Estimated by a model fitted to DFT

Ti$_5$Te$_4$(110)/trigonal La$_2$O$_3$(01$\bar{1}$1) stack by ML-predicted r²SCAN+rVV10 (remark: this method failed a lab check: work of separation) → separation work 1.4 J/m²
In(110)/Bi(0001) stack by ML-predicted r²SCAN+rVV10 → separation work 0.5 J/m²